# Properties predicted by machine learning for real and hypothetical materials (not simulated directly)

When magnesium at the copper position (Mg<sub>Cu</sub>) in cubic Cu<sub>3</sub>VS<sub>4</sub> in P-43m, no. 215 is calculated with ML-r2SCAN with HSE06 band edges (remark: further charges may be stable), the transition level ε(+/0) measured down from the CBM is 1.21 eV.
We ran ML-HSE06 on iron at the cadmium position (Fe<sub>Cd</sub>) in tetragonal Cd<sub>5</sub>OS<sub>4</sub> in I-4m2, no. 119 (remark: further charges may be stable) and found that its transition level ε(+/0) measured down from the CBM is 0.69 eV.
We ran ML-r2SCAN with HSE06 band edges on carbon at the oxygen position (C<sub>O</sub>) in triclinic Ba<sub>3</sub>Nb<sub>2</sub>O<sub>2</sub>(PO<sub>4</sub>)<sub>4</sub> in P-1, no. 2 (remark: further charges may be stable) and found that its transition level ε(+/0) measured down from the CBM is 1.77 eV.
We ran ML-r2SCAN+rVV10 with HSE06 band edges on praseodymium at the indium position in ordered In$_{0.5}$Al$_{0.5}$Sb in I$\bar{4}$2d, tetragonal (remark: further charges may be stable; 4f levels left out) and found that its transition level ε(+/0) measured down from the CBM is 1.49 eV.
When O on P's site in SrCaP2 in P-62m is calculated with ML-HSE06 (remark: further charges may be stable), the transition level ε(+/0) measured down from the CBM is 1.05 eV.
We ran ML-r2SCAN with HSE06 band edges on a barium-on-scandium antisite defect (Ba<sub>Sc</sub>) in trigonal BaScHF<sub>6</sub> in P3m1, no. 156 (remark: further charges may be stable) and found that its transition level ε(+/0) measured down from the CBM is 7.47 eV.
We ran ML-DD-RSH-CAM on interstitial hydrogen (H<sub>i</sub>) in cubic SiAs<sub>4</sub>Se<sub>8</sub> in F-43m, no. 216 (remark: further charges may be stable) and found that its transition level ε(+/0) measured down from the CBM is 0.05 eV.
We ran ML-r2SCAN+rVV10 with HSE06 band edges on Zn vacancy in ZnSiAsP in I212121 (remark: further charges may be stable) and found that its transition level ε(+/0) measured down from the CBM is 1.60 eV.
We ran ML-DD-RSH-CAM on an oxygen monovacancy (V<sub>O</sub>) in triclinic Ba<sub>2</sub>SrEr<sub>2</sub>Se<sub>3</sub>O<sub>3</sub> in P1, no. 1 (remark: further charges may be stable; 4f levels left out) and found that its transition level ε(+/0) measured down from the CBM is 0.79 eV.
We ran ML-HSE06 on a chromium monovacancy (V<sub>Cr</sub>) in tetragonal AgCrS<sub>2</sub> in I-42d, no. 122 (remark: further charges may be stable) and found that its transition level ε(+/0) measured down from the CBM is 1.49 eV.
We ran ML-HSE06 on vanadium at the oxygen position in monoclinic La<sub>2</sub>P<sub>4</sub>O<sub>13</sub> in C2/c, no. 15 (remark: further charges may be stable) and found that its transition level ε(+/0) measured down from the CBM is 3.80 eV.
When C on N's site in Ca2AsN3 in Cmc21 is calculated with ML-r2SCAN with HSE06 band edges (remark: further charges may be stable), the transition level ε(+/0) measured down from the CBM is 3.19 eV.
When Ba on Zn's site in ZnGeSbAs in Cc is calculated with ML-r2SCAN+rVV10 with HSE06 band edges (remark: further charges may be stable), the transition level ε(+/0) measured down from the CBM is 0.54 eV.
We ran ML-r2SCAN with HSE06 band edges on interstitial lithium (Li<sub>i</sub>) in orthorhombic Ir<sub>2</sub>S<sub>3</sub> in Pbcn, no. 60 (remark: further charges may be stable) and found that its transition level ε(+/0) measured down from the CBM is 0.00 eV.
When Nb on Zr's site in Ba2Zr7O16 in R-3 is calculated with ML-DD-RSH-CAM (remark: further charges may be stable), the transition level ε(+/0) measured down from the CBM is 1.56 eV.
When tin at the bismuth position (Sn<sub>Bi</sub>) in hexagonal Bi<sub>2</sub>Ge<sub>3</sub>O<sub>9</sub> in P6<sub>3</sub>/m, no. 176 is calculated with ML-HSE06 (remark: further charges may be stable), the transition level ε(+/0) measured down from the CBM is 2.67 eV.